MgSe0.75Te0.25/In0.25Al0.75As0.375Sb0.625 on GaSb(001) | ML-HSE06 + spin-orbit coupling (remark: this method failed a lab check) | conduction band offset ΔE<sub>c</sub> (positive if lower in MgSe<sub>0.75</sub>Te<sub>0.25</sub>): 0.04 eV
SrThO<sub>3</sub> (#63), interstitial Sr (Sr<sub>i</sub>) diffusion, path: the easiest | ML-r²SCAN on a learned potential's paths | barrier height for migration: 0.80 eV
LaAl<sub>43</sub>V<sub>21</sub>Mo<sub>14</sub> (321) (#140) | ML-DFT (r2SCAN) | E<sub>vac</sub> − E<sub>F</sub>: 4.18 eV
amorphous As<sub>26</sub>Sb<sub>8</sub>Se<sub>66</sub> | ML-r²SCAN+D3 (remark: a learned potential made the glass) | ΔE<sub>form</sub>: -0.03 eV atom⁻¹
monolayer ZrS2 on Ag(100) | ML-r²SCAN+rVV10 | unrelaxed work of separation W<sub>sep</sub>: 0.88 J/m^2
Zr<sub>2</sub>TaCr<sub>2</sub>Re (#119) | ML-DFT (r2SCAN) | shear modulus: 62 GPa
TaW<sub>4</sub> (#87) | ML-OFR2 | heat of formation: -0.06 eV atom⁻¹
amorphous Zn<sub>0.5</sub>In<sub>0.3</sub>Si<sub>0.2</sub>O<sub>1.35</sub> | ML-r²SCAN+rVV10 (remark: a learned potential made the glass) | tensile modulus: 92 GPa